Compound & Symmetry & Method & Remark & Result \\
\hline
amorphous Al2O3 with a crystalline Zr3RuC4 overlayer, with 7 O/nm² at the interface & - & ML-r2SCAN meta-GGA & a learned potential made the glass & ideal work of separation with unrelaxed surfaces 1.79 J/m2 \\
Al3 O7 V1 (01-15) surface & No. 146 & ML-r2SCAN meta-GGA & - & surface energy σ 1.31 J/m2 \\
aluminum lanthanum barium oxynitride glass (La/(Al+La+Ba) = 0.23, Ba/(Al+La+Ba) = 0.17, N/(N+O) = 0.32) & - & ML-r²SCAN with HSE06's shift & a learned potential made the glass; this method failed a lab check & predicted optical band gap (Tauc) 3.77 eV \\
Ba3P4(010) covered by FeAl3Si2(001) & - & ML-r²SCAN+rVV10 with HSE06 band edges & this method failed a lab check & electron Schottky barrier 0.31 eV \\
P4/mmm TiAlN2(001) [rock salt (100)] on I41/amd ThCl4(001) & - & ML-r²SCAN+rVV10 with HSE06 band edges & this method failed a lab check & electron Schottky barrier 0.44 eV \\
O8 V2 W1 & No. 18 & ML-r²SCAN+rVV10 & without LO-TO splitting & highest optical phonon frequency at Γ 1087 cm^-1 \\
Fe8Ni14MoPd & P-1 & ML-r2SCAN meta-GGA & - & intraband plasma frequency 3.54 eV \\
Ti2Cu3 contact to β-Ga2O3(001) & - & ML-r²SCAN with HSE06 band edges & this method failed a lab check & electron Schottky barrier 0.00 eV \\